Estimates, from a fitted model

Columns: ML-estimated Debye temperature [K]; ML-estimated formation enthalpy [eV/atom]; ML-estimated thermal conductivity [W/(m K)]; ML-estimated melting point T_m [K]; ML-estimated volume per atom [Å³]
AsSbSe3 180, -0.19, 0.78, 753, 26
K4Si3Te9 136, -0.64, 0.82, 813, 35
CeFe4P13Zr 648, -0.72, 9.9, 1602, 14.3
CePPt 250, -1.4, 2.55, 1856, 20
Ce0.31La0.69 134, -0.04, 8.1, 1028, 37
Ca0.1275Ba0.7225Ir4As12 302, -0.53, 4.21, 1624, 19.0
K0.2375Cs0.7125Ni1.86Se2 164, -0.64, 2.23, 1161, 23
Ca0.91Sr0.09Pd3P 235, -0.9, 15.3, 1451, 16.9
As2Ni3O2Sr2 276, -1.4, 7.0, 1516, 16.3
AuFe2S2 255, -0.38, 2.68, 1286, 16.8
CuZnAsH 271, -0.08, 4.16, 829, 14.0
PdTe0.71Bi0.29 174, -0.40, 10.7, 1074, 21
BrCl3Ir2Zr 157, -1.2, 1.83, 969, 24
Ge6Ta11 347, -0.39, 11.6, 2507, 16.5
Co3Gd 266, -0.20, 12.2, 1449, 15.0
Fe2MgP2S 479, -0.74, 3.84, 1399, 14.0
BaF6GaLi 340, -3.5, 2.24, 1101, 13.3
ScMnAl 427, -0.40, 8.1, 1459, 17.2
Cu2NbSi 373, -0.33, 18.6, 1616, 13.4
EuIr1.98Rh0.02Si2 267, -1.0, 17.3, 2062, 16.9
In3Nb 302, -0.09, 5.4, 1433, 21
CdP 257, -0.17, 2.34, 1019, 21
La0.95Ce0.05Cu0.97Sb2 232, -0.8, 14.6, 1484, 25
SmSn1.08Ga10.92 249, -0.22, 17.5, 665, 19.7